Estimates, from a fitted model

# ML-estimated incompressibility [GPa]; ML-estimated thermal conductivity [W/(cm K)]; ML-estimated Debye temperature Θ_D [kelvins]; ML-estimated formation energy [eV atom⁻¹]
AlHS<sub>2</sub> 28.1 0.068 349 -0.90
B<sub>6</sub>CeLi<sub>12</sub> 33.4 0.114 431 -0.19
ZnWS<sub>3.97</sub>Se<sub>0.03</sub> 23.4 0.0311 206 -0.61
CrSeCl 22.6 0.0448 251 -1.04
F<sub>6</sub>FePd<sub>2</sub> 82 0.0443 292 -1.89
MoO<sub>7</sub>Se<sub>2</sub> 32.7 0.0209 285 -1.27
CrOI 30.2 0.058 240 -1.49
KZnBr$_{3}$ 14.3 0.0058 145 -1.53
Cs<sub>2</sub>Se<sub>4</sub>W 12.1 0.0074 109 -0.95
KCl<sub>0.97</sub>I<sub>0.03</sub> 17.7 0.0452 222 -2.26
Mo<sub>3</sub>Sb<sub>2.7</sub>Te<sub>4.3</sub> (Im-3m) 71 0.0306 232 -0.24
AuCd<sub>3</sub>Cu<sub>15</sub>Ta<sub>12</sub> 167 0.258 296 -0.01
GdTi2O2 139 0.102 432 -2.53
Te4Tl2Sn 19.6 0.00385 122 -0.24
FeO<sub>4</sub>Se 55 0.0357 369 -1.18
CGeO<sub>7</sub>Y<sub>2</sub> 138 0.0247 500 -2.87
LaLi<sub>0.01</sub>Cr<sub>0.99</sub>O<sub>3</sub> 186 0.050 527 -3.19
TlCuBr3 (Pnma) 15.7 0.0055 123 -0.69
PdB2 225 0.448 489 -0.13
B<sub>2</sub>SrTe<sub>4</sub> (I-42d) 27.7 0.0161 176 -0.44
La<sub>2</sub>Te<sub>7</sub>Zr<sub>2</sub> 44.7 0.0071 194 -1.37
NaTaSn3GeO11 160 0.0350 475 -2.20
CdRe<sub>2</sub> 210 0.307 308 0.22
B<sub>3</sub>ClH<sub>12</sub>N<sub>2</sub> 14.4 0.0245 344 -0.33
Os<sub>4</sub>P<sub>12</sub>Yb 185 0.075 472 -0.62
CoMoP 239 0.092 502 -0.58
B<sub>5</sub>MgO<sub>10</sub>Tb 167 0.059 730 -3.00
Fe<sub>2</sub>PdTi (P6<sub>3</sub>/mmc) 165 0.170 357 -0.29
Fe<sub>0.29</sub>W<sub>1.71</sub>O<sub>4</sub> 233 0.073 441 -2.04
Ca0.97Ti0.3432Sn0.1768Si1.5O5 120 0.0275 596 -3.19
ordered ZrSi<sub>0.5</sub>Sn<sub>0.5</sub> 121 0.228 374 -0.85
CdGeH<sub>6</sub>O<sub>6</sub> 42.0 0.0144 356 -1.28